Estimated by a model fitted to DFT

- rhombohedral AlLaO3, complex of Sr incorporated on the La sublattice and Zn incorporated on the La sublattice (Sr_La–Zn_La): ML-predicted hybrid DFT (HSE06) complex binding energy (energy released on pairing) for (Sr_La–Zn_La)^-1 formed from Sr_La^-1 + Zn_La^0 0.15 eV
- corundum (Al2O3), complex of Hf incorporated on the Al sublattice and Y incorporated on the Al sublattice (Hf_Al–Y_Al): ML-hybrid DFT (HSE06) complex binding energy (energy released on pairing) for (Hf_Al–Y_Al)^+2 formed from Hf_Al^+1 + Y_Al^+1 -0.1 eV
- C in Fd-3m, No. 227, complex of a substitutional Si atom and a substitutional Te atom (Si_C–Te_C): ML-hybrid DFT (HSE06) complex binding energy (energy released on pairing) for neutral pair from neutral constituents -0.88 eV
- ordered Hf0.5Zr0.5O2 in Pc, No. 7, complex of La incorporated on the Zr sublattice and Na incorporated on the Hf sublattice (La_Zr–Na_Hf), an ordered alloy: ML-predicted hybrid DFT (HSE06) complex binding energy (energy released on pairing) for (La_Zr–Na_Hf)^-4 formed from La_Zr^-1 + Na_Hf^-3 -0.26 eV
- low quartz (O2Si), complex of P incorporated on the Si sublattice and C at an interstitial site (P_Si–C_i): surrogate hybrid DFT (HSE06) complex binding energy (energy released on pairing) for E_F = E_v + E_g/2 0.7 eV
- h-BN in P63/mmc, F on N's site next to interstitial H: ML-predicted hybrid DFT (HSE06) complex binding energy (energy released on pairing) for (F_N–H_i)^0 formed from F_N^+1 + H_i^-1 3.04 eV
- ZnTe in F-43m, C on Te's site next to Y on Zn's site: ML-hybrid DFT (HSE06) complex binding energy (energy released on pairing) for (C_Te–Y_Zn)^+1 formed from C_Te^0 + Y_Zn^+1 0.62 eV
- c-AsB, complex of W incorporated on the B sublattice and C at an interstitial site (W_B–C_i): estimated hybrid DFT (HSE06) complex binding energy (energy released on pairing) for p-type limit, E_F = E_v 0.21 eV
- InGaZnO4 in P2/m, As on O's site next to Sb on Zn's site, an ordered alloy: ML-estimated hybrid DFT (HSE06) complex binding energy (energy released on pairing) for (As_O–Sb_Zn)^+3 formed from As_O^0 + Sb_Zn^+3 0.49 eV
- tetragonal O3SrTi, complex of Li incorporated on the Sr sublattice and a missing Ti atom (Li_Sr–V_Ti): estimated hybrid DFT (HSE06) complex binding energy (energy released on pairing) for (Li_Sr–V_Ti)^-5 formed from Li_Sr^-1 + V_Ti^-4 -0.05 eV
- cubic AsGa, complex of O incorporated on the As sublattice and Li at an interstitial site (O_As–Li_i): ML-predicted hybrid DFT (HSE06) complex binding energy (energy released on pairing) for E_F = E_v + E_g/2 0.29 eV
- rutile GeO2 in P42/mnm, Cu on Ge's site next to Si on Ge's site: ML-hybrid DFT (HSE06) complex binding energy (energy released on pairing) for (Cu_Ge–Si_Ge)^-2 formed from Cu_Ge^-2 + Si_Ge^0 0.29 eV
- monoclinic Ga2O3, complex of Cl incorporated on the O sublattice and Be at an interstitial site (Cl_O–Be_i): surrogate hybrid DFT (HSE06) complex binding energy (energy released on pairing) for (Cl_O–Be_i)^+1 formed from Cl_O^+1 + Be_i^0 0.05 eV
- zinc-blende Si0.5Ge0.5, complex of Re incorporated on the Ge sublattice and a missing Ge atom (Re_Ge–V_Ge), an ordered alloy: ML-hybrid DFT (HSE06) complex binding energy (energy released on pairing) for neutral pair from neutral constituents 1.83 eV
- monoclinic O2Zr in P2_1/c, No. 14, complex of Si incorporated on the O sublattice and Ta incorporated on the Zr sublattice (Si_O–Ta_Zr): surrogate hybrid DFT (HSE06) complex binding energy (energy released on pairing) for neutral pair from neutral constituents 2.13 eV
- 2H-S2W in P6_3/mmc, No. 194, complex of a missing W atom and K at an interstitial site (V_W–K_i): estimated hybrid DFT (HSE06) complex binding energy (energy released on pairing) for neutral pair from neutral constituents 2.31 eV
- 2H-MoS2, complex of In incorporated on the Mo sublattice and Li incorporated on the Mo sublattice (In_Mo–Li_Mo): ML-estimated hybrid DFT (HSE06) complex binding energy (energy released on pairing) for (In_Mo–Li_Mo)^-2 formed from In_Mo^-1 + Li_Mo^-1 0.54 eV
- 4H-SiC in P63mc, Cl on C's site next to S on C's site: ML-predicted hybrid DFT (HSE06) complex binding energy (energy released on pairing) for neutral pair from neutral constituents 0.72 eV
- cubic In2O3, complex of S incorporated on the O sublattice and Y incorporated on the In sublattice (S_O–Y_In): estimated hybrid DFT (HSE06) complex binding energy (energy released on pairing) for E_F = E_v + E_g/2 0.01 eV
- polar orthorhombic HfO2 in Pca2_1, No. 29, complex of antisite O on the Hf sublattice and P incorporated on the Hf sublattice (O_Hf–P_Hf): ML-estimated hybrid DFT (HSE06) complex binding energy (energy released on pairing) for n-type limit, E_F = E_c -0.14 eV
- 2H-Se2W, complex of Be incorporated on the W sublattice and Cl incorporated on the Se sublattice (Be_W–Cl_Se): estimated hybrid DFT (HSE06) complex binding energy (energy released on pairing) for (Be_W–Cl_Se)^-2 formed from Be_W^-3 + Cl_Se^+1 2.01 eV
- wurtzite GaN in P6_3mc, No. 186, complex of Mg incorporated on the Ga sublattice and Nb incorporated on the Ga sublattice (Mg_Ga–Nb_Ga): ML-estimated hybrid DFT (HSE06) complex binding energy (energy released on pairing) for n-type limit, E_F = E_c 0.12 eV
- wurtzite zinc oxide, antimony atom occupying a zinc lattice site complexed with a boron atom occupying a zinc lattice site: surrogate hybrid DFT (HSE06) complex binding energy (energy released on pairing) for (B_Zn–Sb_Zn)^+4 formed from B_Zn^+1 + Sb_Zn^+3 -0.88 eV
- β-N4Si3 in P6_3/m, No. 176, complex of Be incorporated on the Si sublattice and Sn incorporated on the Si sublattice (Be_Si–Sn_Si): ML-estimated hybrid DFT (HSE06) complex binding energy (energy released on pairing) for (Be_Si–Sn_Si)^-2 formed from Be_Si^-2 + Sn_Si^0 0.13 eV
- zinc-blende SZn, complex of Ag incorporated on the Zn sublattice and Cu incorporated on the Zn sublattice (Ag_Zn–Cu_Zn): ML-estimated hybrid DFT (HSE06) complex binding energy (energy released on pairing) for (Ag_Zn–Cu_Zn)^-1 formed from Ag_Zn^-1 + Cu_Zn^0 0.2 eV
- 2H-AlN, complex of S incorporated on the N sublattice and Y incorporated on the Al sublattice (S_N–Y_Al): estimated hybrid DFT (HSE06) complex binding energy (energy released on pairing) for (S_N–Y_Al)^-1 formed from S_N^0 + Y_Al^0 + e⁻ 0.17 eV
- 3C-GaP, complex of Te incorporated on the P sublattice and F at an interstitial site (Te_P–F_i): estimated hybrid DFT (HSE06) complex binding energy (energy released on pairing) for (Te_P–F_i)^0 formed from Te_P^+1 + F_i^-1 0.55 eV
- hexagonal La2O3 in P-3m1, Sc on La's site next to interstitial Co: estimated hybrid DFT (HSE06) complex binding energy (energy released on pairing) for (Sc_La–Co_i)^+2 formed from Sc_La^0 + Co_i^+2 0.48 eV
- diamond-cubic Ge in Fd-3m, No. 227, complex of a substitutional S atom and Ni at an interstitial site (S_Ge–Ni_i): ML-estimated hybrid DFT (HSE06) complex binding energy (energy released on pairing) for (S_Ge–Ni_i)^0 formed from S_Ge^0 + Ni_i^0 0.46 eV
- Si-I, complex of Cr at an interstitial site and Na at an interstitial site (Cr_i–Na_i): ML-estimated hybrid DFT (HSE06) complex binding energy (energy released on pairing) for neutral pair from neutral constituents 0.3 eV
- rutile SnO2 in P42/mnm, Hf on Sn's site next to La on Sn's site: ML-predicted hybrid DFT (HSE06) complex binding energy (energy released on pairing) for (Hf_Sn–La_Sn)^+1 formed from Hf_Sn^0 + La_Sn^+1 0.47 eV
- rutile (O2Ti), complex of Cu incorporated on the Ti sublattice and a missing Ti atom (Cu_Ti–V_Ti): surrogate hybrid DFT (HSE06) complex binding energy (energy released on pairing) for neutral pair from neutral constituents 0.66 eV